At the ML-r2SCAN meta-GGA level, intermetallic YNi2Cu3 (P6/mmm, No. 191) shows an estimated E_gap of 0.00 eV.
According to ML-r2SCAN meta-GGA, palladium silicide (Pd6Si5) (P21/m, No. 11) has an estimated E_gap of 0.00 eV.
At the ML-r2SCAN meta-GGA level, SnGeSi2 (I-42d, No. 122) shows an estimated E_gap of 0.73 eV.
At the ML-r2SCAN meta-GGA level, BaSnSb2S6 (P-31c) shows an estimated E_gap of 1.18 eV.